Approximate values from a learned model for possibly hypothetical materials

ML-r2SCAN+rVV10 predicts that HfSiO4(101) covered by LaCu2(10-10), coincidence cell 3 (remark: this method failed a lab check) has a work of separation of 1.79 J m⁻².

ML-r2SCAN+rVV10 with HSE06 band edges gives the PdSe2 monolayer/CoSi2(111) interface (remark: this method failed a lab check) a Schottky barrier Φ_n of 1.02 eV.

ML-r2SCAN meta-GGA gives a VOsB(112) slab (space group Pnma, no. 62) an E_vac − E_F of 4.79 eV.

ML-r2SCAN meta-GGA predicts that a Ba3Be2(100) slab (space group P4/mbm, no. 127) has an E_vac − E_F of 2.28 eV.

ML-RPBE gives a SmPd2Sn2(103) slab (space group I4/mmm, no. 139) a RPBE adsorption energy of H of 0.15 eV.

ML-r2SCAN meta-GGA gives CsSrAsO3 (space group P2_1/c, no. 14) a hole effective mass m_h* of 4.7 m_0.

ML-r2SCAN meta-GGA gives Mg3Ag6Sn5Se4S12 (space group Cc, no. 9) an electronic contribution to the dielectric constant from r2SCAN of 6.36.

ML-r2SCAN meta-GGA predicts that amorphous Hf66Nb34 oxide (remark: a learned potential made the glass) has a DC dielectric constant of 20.3.

ML-r2SCAN meta-GGA gives a Ta6Ti2Zn2S7N4(20-23) slab (space group P6_3/mmc, no. 194) an E_surf of 1.49 J m⁻².

ML-r2SCAN meta-GGA predicts that Mg2Zr6N9 (space group Cmcm, no. 63) has a G-modulus of 135 GPa.

ML-HSE06 with spin–orbit coupling gives In0.25Al0.0625Ga0.6875N/Al0.375Ga0.625N on GaN(10−10) (remark: this method failed a lab check) a band offset CBM(Al0.375Ga0.625N) − CBM(In0.25Al0.0625Ga0.6875N) of 0.90 eV.

ML-r2SCAN meta-GGA predicts that Cu as a dilute alloying solute in bcc Ca has a ΔH_sol (elemental solute reference) of 0.72 eV.